At the ML-r2SCAN+rVV10 level, a film of hexagonal Zn(0001) on orthorhombic K<sub>2</sub>Se<sub>3</sub>(100) shows an interfacial dipole energy of -0.16 eV.